Approximate values from a learned model for materials that may not exist (not simulated directly)

[ML-r²SCAN+rVV10] AlSb (110)/Ge (111) interface, fit 3: shortest film–substrate distance = 2.5 Å
[ML-r²SCAN+rVV10] InSb (100)/Si (100) interface: shortest film–substrate distance = 2.5 Å
[ML-r²SCAN+rVV10] monoclinic Al2O3 (100)/ScSi (111) interface: shortest film–substrate distance = 2.4 Å
[ML-r²SCAN+rVV10] Im-3m Nb(110) on C2/m Nb2Se(001): shortest film–substrate distance = 2.6 Å
[ML-r²SCAN+rVV10] RuSb2 (010)/TiCoSb (110) interface: shortest film–substrate distance = 2.5 Å
[ML-r²SCAN+rVV10] NaN3 (01-12)/WSe2 (0001) interface, fit 2: shortest film–substrate distance = 3.2 Å
[ML-r²SCAN+rVV10] MnIr (112)/Ba2CaWO6 (101) interface: shortest film–substrate distance = 2.0 Å
[ML-r²SCAN+rVV10] Fm-3m Co2FeAl(100) on Fm-3m La(100), fit 4: shortest film–substrate distance = 2.6 Å
[ML-r²SCAN+rVV10] I4/mmm Ba2SnO4(001) on Pa-3 MgSe2(110), fit 2: shortest film–substrate distance = 1.9 Å
[ML-r²SCAN+rVV10] Dy2O3 (110)/AlInP2 (100) [zincblende (110)] interface: shortest film–substrate distance = 1.8 Å
[ML-r²SCAN+rVV10] Pm-3m BaNbO3(111) on P-31m PbSb2O6(11-20): shortest film–substrate distance = 2.0 Å
[ML-r²SCAN+rVV10] LiPd (10-10)/CdZnTe2 (001) [zincblende (100)] interface: shortest film–substrate distance = 2.5 Å
[ML-r²SCAN+rVV10] LaCuO2 (01-12)/As2Se3 (010) interface: shortest film–substrate distance = 2.6 Å
[ML-r²SCAN+rVV10] Fm-3m Pt(111) on P4/nmm AgLaOS(102): shortest film–substrate distance = 2.1 Å
[ML-r²SCAN+rVV10] P213 RhSi(110) on P63/mmc Ru(0001): shortest film–substrate distance = 2.3 Å
[ML-r²SCAN+rVV10] P6/mmm AlB2(0001) on I4/mcm Mo2B(001), fit 2: shortest film–substrate distance = 2.3 Å
[ML-r²SCAN+rVV10] rhombohedral MoS2 (0001)/rhombohedral CuAlO2 (01-12) interface: shortest film–substrate distance = 2.8 Å
[ML-r²SCAN+rVV10] SnO (001)/TiO2 (101) (I41/amd) interface: shortest film–substrate distance = 3.0 Å
[ML-r²SCAN+rVV10] SrY2O4 (001)/NaScO2 (10-14) interface: shortest film–substrate distance = 2.1 Å
[ML-r²SCAN+rVV10] TaRu (101)/ScPd3 (100) interface: shortest film–substrate distance = 2.5 Å
[ML-r²SCAN+rVV10] TbAsO4 (100)/MgWO4 (010) interface: shortest film–substrate distance = 2.1 Å
[ML-r²SCAN+rVV10] PdSe2 (001)/BaCu2O2 (112) interface: shortest film–substrate distance = 2.3 Å
[ML-r²SCAN+rVV10] Fm-3m HfO2(110) on I-42d CuInSe2(101): shortest film–substrate distance = 2.0 Å
[ML-r²SCAN+rVV10] Ti (10-11)/Sb2S3 (100) interface: shortest film–substrate distance = 2.3 Å
[ML-r²SCAN+rVV10] TiAlN2 (001) [rock salt (100)]/Ni3Sn4 (100) interface: shortest film–substrate distance = 2.0 Å
[ML-r²SCAN+rVV10] Sb2Te2Se (0001)/MgGeN2 (100) interface: shortest film–substrate distance = 2.4 Å
[ML-r²SCAN+rVV10] BaGeO3 (001)/CoB (210) interface: shortest film–substrate distance = 1.5 Å
[ML-r²SCAN+rVV10] YMg (100)/t-ZrO2 (100) interface: shortest film–substrate distance = 2.2 Å
[ML-r²SCAN+rVV10] Cu2SiSe3 (010)/Mg (0001) interface: shortest film–substrate distance = 2.5 Å
[ML-r²SCAN+rVV10] P63/mmc Ru(10-11) on P3221 SiO2(01-11): shortest film–substrate distance = 2.0 Å
[ML-r²SCAN+rVV10] La4Ti3O12 (10-14)/YCo5 (10-10) interface: shortest film–substrate distance = 1.9 Å
[ML-r²SCAN+rVV10] VH2 (111)/Si (100) interface: shortest film–substrate distance = 1.8 Å